Estimates, from a fitted model

For each compound: ML-estimated characteristic Debye temperature [K]; ML-estimated bulk modulus [GPa]; ML-estimated T_m [K]
Ti₃P = 410, 145, 1982
Y₂O₂.₄₆S₀.₅₄ = 480, 135, 2493
LaSr₀.₇Ba₀.₃NiO₄ = 380, 127, 1825
Co₀.₉₃Sn₀.₀₇ = 420, 174, 1541
Pnma Er₂P₃Cd = 290, 75, 1764
Mo3Sb6.58Ga0.42 = 290, 111, 1403
P63/mmc Re0.77As0.23 = 340, 287, 2308
AuCe₂Ge₂ = 230, 75, 1614